# Values estimated by a neural network for possibly hypothetical materials (not first-principles results)

At the ML-r2SCAN+rVV10 with HSE06 band edges level, orthorhombic Rb2PtS2(011) with a cubic Pt(111) overlayer (remark: this method failed a lab check) shows a ΦBn of 1.31 eV.
According to ML-r2SCAN+rVV10 with HSE06 band edges, cubic BP(110) with a cubic Ni(110) overlayer, coincidence cell 2 (remark: this method failed a lab check) has a ΦBn of 1.30 eV.
According to ML-r2SCAN+rVV10 with HSE06 band edges, tetragonal CaO2(001) with a tetragonal In(110) overlayer (remark: this method failed a lab check) has a ΦBn of 2.93 eV.
According to ML-r2SCAN+rVV10 with HSE06 band edges, cubic ScPtSb(110) with an orthorhombic ZrGe(010) overlayer (remark: this method failed a lab check) has a ΦBn of 0.81 eV.
At the ML-r2SCAN+rVV10 with HSE06 band edges level, orthorhombic KO(111) with a hexagonal PtSb(10-10) overlayer, coincidence cell 3 (remark: this method failed a lab check) shows a ΦBn of 3.40 eV.
At the ML-r2SCAN+rVV10 with HSE06 band edges level, tetragonal Bi2O2Se(103) with a tetragonal Pt2Si(112) overlayer (remark: this method failed a lab check) shows a ΦBn of -0.28 eV.
According to ML-r2SCAN+rVV10 with HSE06 band edges, Fm-3m Ir(111) on I4/mmm Ba2ZrO4(001) (remark: this method failed a lab check) has a ΦBn of 1.89 eV.
According to ML-r2SCAN+rVV10 with HSE06 band edges, cubic MgO(100) with a cubic RhSi(110) overlayer (remark: this method failed a lab check) has a ΦBn of 3.27 eV.
According to ML-r2SCAN+rVV10 with HSE06 band edges, cubic YPtSb(110) with a cubic LaPd3(111) overlayer (remark: this method failed a lab check) has a ΦBn of 0.77 eV.
At the ML-r2SCAN+rVV10 with HSE06 band edges level, P42/mnm TaO2(100) on R-3m RbErO2(10-14) (remark: this method failed a lab check; 4f levels left out) shows a ΦBn of 2.00 eV.
At the ML-r2SCAN+rVV10 with HSE06 band edges level, hexagonal GaS(0001) with a hexagonal MoP(10-11) overlayer (remark: this method failed a lab check) shows a ΦBn of 0.52 eV.
According to ML-r2SCAN+rVV10 with HSE06 band edges, cubic LaAlO3(110) with a cubic TaIr3(111) overlayer, coincidence cell 2 (remark: this method failed a lab check) has a ΦBn of 1.15 eV.
At the ML-r2SCAN+rVV10 with HSE06 band edges level, Cmcm ZrGe2(010) on P2/c ScNbO4(010) (remark: this method failed a lab check) shows a ΦBn of 0.69 eV.
According to ML-r2SCAN+rVV10 with HSE06 band edges, InSe(0001) [P63/mmc] with a hexagonal PdTe(0001) overlayer (remark: this method failed a lab check) has a ΦBn of 0.06 eV.
According to ML-r2SCAN+rVV10 with HSE06 band edges, I-43d Y2C3(110) on R3m RbIO3(11-20) (remark: this method failed a lab check) has a ΦBn of 1.14 eV.
At the ML-r2SCAN+rVV10 with HSE06 band edges level, monoclinic BiSe2(100) with a cubic Al(110) overlayer (remark: this method failed a lab check) shows a ΦBn of 0.35 eV.
According to ML-r2SCAN+rVV10 with HSE06 band edges, hexagonal PrBr3(10-10) with a hexagonal YSi2(10-10) overlayer (remark: this method failed a lab check; 4f levels left out) has a ΦBn of 1.14 eV.
At the ML-r2SCAN+rVV10 with HSE06 band edges level, Fm-3m Au(111) on Fd-3m La2Sn2O7(100) (remark: this method failed a lab check) shows a ΦBn of 2.45 eV.
At the ML-r2SCAN+rVV10 with HSE06 band edges level, orthorhombic InBr(111) with an orthorhombic TaNi3(010) overlayer, coincidence cell 4 (remark: this method failed a lab check) shows a ΦBn of 0.72 eV.
According to ML-r2SCAN+rVV10 with HSE06 band edges, Fm-3m Pt(100) on Fm-3m SrTe(100) (remark: this method failed a lab check) has a ΦBn of 0.84 eV.
According to ML-r2SCAN+rVV10 with HSE06 band edges, hexagonal Zr2N2S(0001) with a cubic LaSe(100) overlayer (remark: this method failed a lab check) has a ΦBn of -0.22 eV.
At the ML-r2SCAN+rVV10 with HSE06 band edges level, P63/mmc Pt2Si3(0001) on Cc Cu2GeSe3(010) (remark: this method failed a lab check) shows a ΦBn of 0.10 eV.
At the ML-r2SCAN+rVV10 with HSE06 band edges level, triclinic Nb2Se9(010) with a tetragonal ZrH2(101) overlayer (remark: this method failed a lab check) shows a ΦBn of 0.71 eV.
According to ML-r2SCAN+rVV10 with HSE06 band edges, cubic Na2Te(111) with a cubic HoAs(100) overlayer, coincidence cell 2 (remark: this method failed a lab check; 4f levels left out) has a ΦBn of 1.32 eV.
According to ML-r2SCAN+rVV10 with HSE06 band edges, tetragonal TlSe(110) with a cubic Ir(100) overlayer, coincidence cell 3 (remark: this method failed a lab check) has a ΦBn of 0.06 eV.
At the ML-r2SCAN+rVV10 with HSE06 band edges level, hexagonal CaIn2P2(10-10) with a cubic Fe(100) overlayer (remark: this method failed a lab check) shows a ΦBn of 1.34 eV.
According to ML-r2SCAN+rVV10 with HSE06 band edges, orthorhombic Tl2BeF4(001) with a cubic Ag(111) overlayer (remark: this method failed a lab check) has a ΦBn of 2.09 eV.
According to ML-r2SCAN+rVV10 with HSE06 band edges, orthorhombic RuSb2(110) with a rhombohedral Bi(01-12) overlayer (remark: this method failed a lab check) has a ΦBn of -0.08 eV.
According to ML-r2SCAN+rVV10 with HSE06 band edges, orthorhombic AlInN2(010) [wurtzite (10-10)] with an orthorhombic NiSi(001) overlayer (remark: this method failed a lab check) has a ΦBn of 0.43 eV.
At the ML-r2SCAN+rVV10 with HSE06 band edges level, cubic LaP(100) with a cubic YbIn(100) overlayer (remark: this method failed a lab check) shows a ΦBn of -0.50 eV.
At the ML-r2SCAN+rVV10 with HSE06 band edges level, orthorhombic Bi2S3(100) with a hexagonal Tb(0001) overlayer (remark: this method failed a lab check; 4f levels left out) shows a ΦBn of 0.01 eV.
At the ML-r2SCAN+rVV10 with HSE06 band edges level, trigonal MgI2(0001) with a cubic TaC(100) overlayer (remark: this method failed a lab check) shows a ΦBn of 0.60 eV.